Estimates, from a fitted model

Columns: ML-estimated formation enthalpy [eV/atom]; ML-estimated total thermal conductivity [W/(m K)]; ML-estimated rigidity [gigapascals]
ScS₅ (P6/mmm) = -0.92 4.65 11.9
strontium nitride (Sr₃N₂) = -0.70 2.41 27.1
Na₂CoSnS₄ = -0.88 1.88 12.9
Rb₂MgCl₄ = -2.30 1.13 11.0
Cs2LiNdHfCl10 = -2.38 0.498 9.8
Ba₃Ta₁₀Cr₆Au₂ = 0.00 6.7 44.9
Zr₂O = -2.00 20.9 87
SrNd₄Sn₄WO₁₈ = -2.82 1.95 70